{"formula": "rhombohedral Sc2GeSe4", "sg": "R-3m, #166", "xc": "ML-r2SCAN+rVV10", "estimated dE_g^dir/d ln V [eV]": 3.55}
{"formula": "triclinic In2CuGeO6", "sg": "P1, #1", "xc": "ML-r2SCAN+U", "estimated dE_g^dir/d ln V [eV]": 1.96}
{"formula": "orthorhombic ZnGeO2", "sg": "Pna2_1, #33", "xc": "ML-r2SCAN", "estimated dE_g^dir/d ln V [eV]": 1.11}
{"formula": "monoclinic P4S6 (tetraphosphorus hexasulfide)", "sg": "P2_1/m, #11", "xc": "ML-r2SCAN", "estimated dE_g^dir/d ln V [eV]": 1.70}
{"formula": "Y3Cu3GeTe3O5", "sg": "P-1", "xc": "ML-r2SCAN", "estimated dE_g^dir/d ln V [eV]": -1.99}
{"formula": "tetragonal Ni3CuO4", "sg": "I4_1/amd, #141", "xc": "ML-r2SCAN+U", "estimated dE_g^dir/d ln V [eV]": 0.75}
{"formula": "monoclinic Hf2O9As2", "sg": "C2/m, #12", "xc": "ML-r2SCAN", "estimated dE_g^dir/d ln V [eV]": -2.57}
{"formula": "monoclinic Ag3CuCoGe2S7", "sg": "P2_1, #4", "xc": "ML-r2SCAN", "estimated dE_g^dir/d ln V [eV]": -0.27}
{"formula": "Cu4PtZr3O12", "sg": "P-1", "xc": "ML-r2SCAN", "estimated dE_g^dir/d ln V [eV]": -0.67}
{"formula": "Li2B2O4(OH)4", "sg": "P21/c", "xc": "ML-r2SCAN+rVV10", "estimated dE_g^dir/d ln V [eV]": -0.74}
{"formula": "GaPSe", "sg": "C222", "xc": "ML-r2SCAN", "estimated dE_g^dir/d ln V [eV]": -0.20}
{"formula": "trigonal Mg12SrH12", "sg": "P31c, #159", "xc": "ML-r2SCAN", "estimated dE_g^dir/d ln V [eV]": 0.06}
{"formula": "Zn(OH)2·H2O", "sg": "P31c", "xc": "ML-r2SCAN", "estimated dE_g^dir/d ln V [eV]": -1.30}
{"formula": "orthorhombic Pb3K4Se19", "sg": "Cmcm, #63", "xc": "ML-r2SCAN+rVV10", "estimated dE_g^dir/d ln V [eV]": 1.60}
{"formula": "triclinic (C2H6OSe)(CH2Cl2)", "sg": "P-1, #2", "xc": "ML-r2SCAN+rVV10", "estimated dE_g^dir/d ln V [eV]": 0.86}
{"formula": "tetragonal GaBeHgCuTe4", "sg": "I-4, #82", "xc": "ML-r2SCAN+rVV10", "estimated dE_g^dir/d ln V [eV]": -3.52}